Estimates, from a fitted model

# ML-estimated linear coefficient of thermal expansion [10⁻⁶ K⁻¹]; ML-estimated formation enthalpy [eV/atom]; ML-estimated thermal conductivity λ [W/(m K)]; ML-estimated Young's modulus [gigapascals]
CsScO2 is 13.3 -3.0 2.36 90